These calculated values have been blurred a little, so none is exact

With approximate HSE06, we obtain for a complex of a N_O substitution and substitutional N on the O sublattice in InGaZnO4 [P2/m] (an ordered alloy) a E_B (neutral) of 0.61 eV. Calculations on a single S vacancy and the Re-on-W substitution on neighbouring sites in tungstenite (WS2) [P63/mmc] with approximate HSE06 yield a thermodynamic 0/-1 level above the valence band of 1.09 eV. Calculations on a nearest-neighbor pair of La replacing an Al atom and a C atom occupying an O site in α-Al2O3 with approximate HSE06 yield a binding energy (positive if they attract) (C_O(-1) + La_Al(0) → C_O–La_Al(-1)) of 0.03 eV. With approximate r2SCAN, we obtain for N(i), q = +3 in TiO2 [P42/mnm] (rutile) a hopping barrier for long-range diffusion (in all three dimensions) of 1.29 eV. Calculations on In substituting for Ge beside In in place of one Ge atom in germanium with approximate HSE06 yield a complex binding energy for total charge 0 of 0.35 eV. With approximate HSE06, we obtain for the O-on-C substitution next to S at a site normally held by C in 4H-SiC a location of ε(+1/0) above the valence band edge of 2.9 eV. With approximate HSE06, we obtain for a complex of a F interstitial and interstitial H in bixbyite In2O3 [Ia-3] (remark: F_i can rearrange into a lower defect) a stabilization energy of the pair in F_i(0) + H_i(+1) → F_i–H_i(+1) of 0.04 eV. With approximate HSE06, we obtain for vanadium interstitial migration in zircon-type ZrSiO4 (q=+2, unpaired electrons: 3) a migration energy (Em) parallel to [0 0 1] of 1.21 eV. With approximate r2SCAN, we obtain for the In interstitial [+3] in wurtzite GaN (remark: In r2SCAN a form with the displaced host atom further from the guest, or the host further rearranged, lies up to 0.3 eV below the lowest compact form) a migration energy (within the (0 0 1) plane) of 1.28 eV. With approximate HSE06, we obtain for C on the O site next to Ca substituting for Ga in monoclinic Ga2O3 (remark: the host may rearrange around C_O–Ca_Ga(+3); C_O–Ca_Ga(+3) may not be converged; the host may rearrange around C_O–Ca_Ga(+1)) a +3/+1 ionization level above the VBM of 2.78 eV. With approximate HSE06, we obtain for an empty O lattice site next to Y occupying one Hf site in monoclinic HfO2 a depth of the 0/-1 level below the CBM of 1.08 eV. Calculations on Sn at a site normally held by Si paired with one As atom in place of a host Si atom at nearest-neighbour distance in quartz (SiO2) [P3221] with approximate HSE06 (remark: the host may rearrange around As_Si–Sn_Si(-1)) yield a (+1/-1) level measured from the valence band maximum of 4.38 eV. Calculations on Au atom at an interstitial site, q = -1 in BeO (wurtzite) with approximate r2SCAN (remark: In r2SCAN a form with the displaced host atom further from the guest, or the host further rearranged, lies up to 0.3 eV below the lowest compact form) yield a hopping barrier for long-range diffusion (within the (0 0 1) plane) of 1.06 eV. Calculations on the Ga_Sb-Zn_Ga complex in GaSb-I with approximate HSE06 (remark: Ga_Sb(0) may not be converged) yield an association energy for Ga_Sb(0) + Zn_Ga(-1) → Ga_Sb–Zn_Ga(-1) of -0.07 eV. Calculations on Cd on the In site paired with substitutional Se on the P sublattice in zinc-blende InP [F-43m] with approximate HSE06 yield a binding energy (positive if they attract) (between neutral defects) of 1.48 eV. Calculations on substitutional Sc on the Zn sublattice diffusing with a Zn vacancy carrying total charge -1 in ZnO [P63mc] (wurtzite) with approximate r2SCAN yield a diffusion barrier (within the (0 0 1) plane) of 0.54 eV.